ML-r2SCAN+rVV10 gives amorphous Ag78W22 oxide (remark: a learned potential made the glass) a mass density ρ_m of 7.67 g/cm^3.

ML-r2SCAN+rVV10 predicts that a-Al₃₂.₃Sr₁₃.₂O₄₀.₄N₁₄.₂ (remark: a learned potential made the glass) has a mass density ρ_m of 3.55 g/cm^3.

ML-r2SCAN+rVV10 predicts that amorphous gallium hafnium tin oxide (Ga₀.₅₈Hf₀.₃₃Sn₀.₀₉O₁.₇₁) (remark: a learned potential made the glass) has a mass density ρ_m of 6.90 g/cm^3.

ML-r2SCAN+rVV10 predicts that amorphous yttrium strontium silicon lanthanum oxide (Y₀.₄Sr₀.₂₈Si₀.₂₄La₀.₀₈O₁.₄₈) (remark: a learned potential made the glass) has a mass density ρ_m of 4.53 g/cm^3.

ML-r²SCAN gives amorphous Mo60B36Si4 (remark: a learned potential made the glass) a mass density ρ_m of 8.53 g/cm^3.

ML-r2SCAN+rVV10 predicts that In2O3–GeO2–ZnO glass (41.8 mol% In2O3, 44 mol% GeO2, 14.2 mol% ZnO) (remark: a learned potential made the glass) has a mass density ρ_m of 6.04 g/cm^3.

ML-r2SCAN+rVV10 gives a-(Pb₀.₅₈Sr₀.₄₂)O (remark: a learned potential made the glass) a mass density ρ_m of 6.75 g/cm^3.

ML-r2SCAN+rVV10 gives amorphous Al58Si42 oxynitride with 31% N (remark: a learned potential made the glass) a mass density ρ_m of 2.95 g/cm^3.